ML-r²SCAN predicts that amorphous Al71Y19Si10 oxide (remark: a learned potential made the glass) has a dielectric constant κ (static) of 10. ML-r²SCAN predicts that amorphous As67Al33 oxynitride with 67% N (remark: a learned potential made the glass) has a dielectric constant κ (static) of 12. ML-r²SCAN gives amorphous W68Sc32 oxynitride with 22% N (remark: a learned potential made the glass) a dielectric constant κ (static) of 16. ML-r²SCAN predicts that amorphous P13Ge31Se27Te29 (remark: a learned potential made the glass) has a dielectric constant κ (static) of 18. ML-r²SCAN predicts that amorphous titanium silicon lanthanum hafnium oxide (Si/(Ti+Si+La+Hf) = 0.25, La/(Ti+Si+La+Hf) = 0.22, Hf/(Ti+Si+La+Hf) = 0.1) (remark: a learned potential made the glass) has a dielectric constant κ (static) of 18. ML-r²SCAN gives amorphous Nb72Sr20Y8 oxide (remark: a learned potential made the glass) a dielectric constant κ (static) of 20. ML-r²SCAN predicts that amorphous phosphorus aluminum oxide (Al/(P+Al) = 0.25) (remark: a learned potential made the glass) has a dielectric constant κ (static) of 4.5. ML-r²SCAN predicts that amorphous tellurium phosphorus oxide (P/(Te+P) = 0.3) (remark: a learned potential made the glass) has a dielectric constant κ (static) of 18.